{"compound": "a-SiO2/a-HfO2 interface with P–Sc oxide interlayer (cation ratio 75:25)", "method": "ML-DFT-r2SCAN", "remark": "a learned potential made the glass; this method failed a lab check; the HfO2 is largely crystalline", "threshold voltage shift [V]": -0.395}
{"compound": "Ca3SeS2", "space_group": "P-3m1", "system": "Sb on Se's site, in the growth that favours it most", "method": "ML-r2SCAN with HSE06 band edges", "remark": "further charges may be stable", "formation energy (EF = Eg/2) [eV]": 0.94}
{"compound": "(103) CaIr4Si3 surface", "space_group": "P4/mmm, no. 123", "method": "ML-DFT-r2SCAN", "work function [eV]": 4.41}
{"compound": "(ZnO)0.46(SiO2)0.3(ZrO2)0.15(WO3)0.09 glass", "method": "ML-r2SCAN+rVV10", "remark": "a learned potential made the glass", "density [g/cm³]": 4.67}
{"compound": "interface between Ti2Pd and CdTe(110)", "method": "ML-DFT-r2SCAN", "interface energy E_int [J/m^2]": 0.56}
{"compound": "tetragonal Ba2SnO4(001) with a tetragonal BaTiO3(210) overlayer", "method": "ML-r2SCAN+rVV10 with HSE06 band edges", "VBM of BaTiO3 relative to Ba2SnO4 [eV]": 0.45}
{"compound": "Fm-3m Au(111) on P-62m NaO(10-10)", "method": "ML-r2SCAN+rVV10 with HSE06 band edges", "remark": "this method failed a lab check", "electron Schottky barrier [eV]": 2.32}
{"compound": "cubic GaAs(110) with a pyrochlore Ca2Ta2O7(110) overlayer", "method": "ML-r2SCAN+rVV10 with HSE06 band edges", "VBM of Ca2Ta2O7 relative to GaAs [eV]": -2.05}
{"compound": "(111) Ca2Cu3 surface", "space_group": "Fdd2, no. 43", "method": "ML-DFT-r2SCAN", "surface energy σ [J/m^2]": 0.80}
{"compound": "(Nb2O5)0.77(HfO2)0.142(BaO)0.088 glass", "method": "ML-r2SCAN+rVV10", "remark": "a learned potential made the glass", "density [g/cm³]": 4.59}
{"compound": "KTlSn2Br6", "space_group": "R3, no. 146", "method": "ML-DFT-HSE06", "predicted Eg [eV]": 3.01}
{"compound": "SrSnO3/LaIn0.25Lu0.75O3 interface, (001) orientation, at the in-plane lattice constant of PrScO3", "method": "an ML model of a dielectric-dependent hybrid + SOC", "remark": "this method failed a lab check", "VBM of SrSnO3 relative to LaIn0.25Lu0.75O3 [eV]": -1.14}